| Formula | Functional | Remark | Result |
|---|---|---|---|
| largely disordered TcIr/a-ZrO2 interface | ML-r2SCAN meta-GGA | a learned potential made the glass | unrelaxed work of separation 2.48 J/m² |
| TiN(110)/monolayer GaS | ML-r²SCAN+rVV10 with HSE06 band edges | this method failed a lab check | electron barrier 0.87 eV |
| bilayer Sr3Fe2O5Cl2 | ML-r²SCAN+rVV10 | this method failed a lab check | work of separation 0.346 J/m² |
| amorphous Se0.75Te0.14In0.11 | ML-r²SCAN+rVV10 | a learned potential made the glass | density 4.86 g/cm³ |